Rough figures, taken from calculations and perturbed at random.

[approximate r2SCAN] The migration barrier (along [0 0 1]) for migration of the He interstitial in OZn (neutral) is about 1.14 eV.
Our approximate r2SCAN estimate of the binding energy (positive if they attract) (B_Si(-1) + Si_Hf(0) → B_Si–Si_Hf(-1)) for B replacing Si adjacent to a Si-on-Hf antisite (B_Si–Si_Hf) in hafnon (HfO4Si) is about 0.8 eV.
In approximate r2SCAN+rVV10 with HSE06 band edges, the valence offset (film less substrate) associated with YF3(010) [Pnma]/BeSe(110) [F-43m] is -5.40 eV.
The short answer is that the approximate r2SCAN+rVV10 with HSE06 band edges valence offset (film less substrate) for AlP(100) [F-43m]/PbSb2O6(10-12) [P-31m] is 0.65 eV.
The value we adopt for the approximate HSE06 + spin-orbit coupling hole barrier from the first layer into the second of the interface of GaAsP (37.5% P) with AlGaP (87.5% Al), (001) orientation, at the in-plane lattice constant of GaAs is about 0.9 eV.
The approximate r2SCAN+rVV10 functional places the work of separation for I4/mcm Ni2B(110) on Fd-3m Ge(111) (remark: this method failed a lab check: work of separation) at about 3.23 J/m².
The approximate r2SCAN (VASP, relaxed) result for the segregation energy from the bulk of the B-on-Ge substitutional defect with 5 Ti and 2 Ge neighbours in the amorphous Ti0.50(Si,Ge)0.50 overlayer on Si0.5Ge0.5 (contact sample 3, site 3) is -0.2 eV.
We consider the interface of In0.125Ga0.875As0.6875P0.3125 with AlAs, (001) orientation, at the in-plane lattice constant of GaAs, for which the approximate HSE06 + spin-orbit coupling hole barrier from the first layer into the second is about 0.29 eV.
We report the approximate HSE06 segregation energy (from the interior of GaN) for the Al0.25Ga0.75N/GaN(0001) heterojunction with an interfacial H interstitial (impurity sheet density 2.85×10¹⁴ cm⁻²) as about 0.0 eV.
The approximate r2SCAN data give the top of the highest hop in which the guest moves for diffusion of Ru-site Ag via Ru vacancies in Ru as about 1.51 eV.
For reference, the approximate r2SCAN top of the highest hop in which the guest moves for diffusion of Si-site B via Si vacancies in NiSi (Pnma, orthorhombic, orthorhombic) is 1.19 eV.
Our approximate r2SCAN+rVV10 with HSE06 band edges estimate of the electron barrier from the lower sheet into the upper for 1L-GeH/1L-MoTeS (remark: unreliable, as it has next to no gap) is 1.53 eV.
The approximate r2SCAN data give the top of the highest hop in which the guest moves for diffusion of As-site P via As vacancies in AlAs (+1 charge state) (remark: The lowest form's or the saddle's largest moves, in the smaller cell and then in HSE06, add up to over 0.8 Å, so HSE06's value is less sure) as 2.3 eV.
For a system consisting of In0.1875Al0.5Ga0.3125Sb/AlAs0.5Sb0.5 on In0.9375Al0.0625As(001), the approximate HSE06 + spin-orbit coupling electron barrier from the first layer into the second is -0.38 eV.
Question: For diffusion of Co-site Pt via Co vacancies in CoSi2 (Fm-3m, cubic, fluorite-type), what is the migration barrier (in all three dimensions) in approximate r2SCAN? Answer: 2.8 eV.
Within the approximate r2SCAN approximation, the transition level above valence band (+1/-1) for interstitial H in CaF2 (Fm-3m) takes the value about 5.09 eV.
In the case of N in place of As or P at the interface of In0.5Ga0.5As on InP(001) (0.72×10¹⁴ per cm²), the segregation energy (from the interior of InP) from approximate r2SCAN is about -0.02 eV.
Entry for 1L-GeBi2Te4/1L-Bi2Te2Se (remark: this method failed a lab check: barrier for holes): approximate r2SCAN+rVV10 with HSE06 band edges hole barrier from the lower sheet into the upper = about -0.78 eV.
